* RaBa3SiN4 (#1), missing N atom: ML-r²SCAN with HSE06 band edges (remark: further charges may be stable) donor level (1+/0) above Ev 1.65 eV
* (010)-oriented Ni3Fe3Ca2BaAs6 surface (#8): ML-r²SCAN workfunction 3.90 eV
* a-Te0.5Sb0.31As0.19: ML-r²SCAN+rVV10 (remark: a learned potential made the glass) density (d) 5.74 g/cm^3
* LaBi3Se6 (P21/m), Sn on Bi's site, in the growth that favours it most: ML-r²SCAN+rVV10 with HSE06 band edges (remark: further charges may be stable) midgap formation energy 0.38 eV
* junction between AlSb0.875As0.125 and Al0.875In0.125As (substrate: GaSb(001)): ML-HSE06 + SOC (remark: this method failed a lab check) band offset CBM(In0.125Al0.875As) − CBM(AlAs0.125Sb0.875) -0.52 eV
* Ga2Si2O7 (#12): ML-HSE06 E_f -2.42 eV atom⁻¹
* (010)-oriented Zr2ZnNaF11 surface (#12): ML-r²SCAN ionization potential (IP) 9.37 eV
* MnCs2Te2 (#72): ML-r²SCAN predicted energy band gap 2.49 eV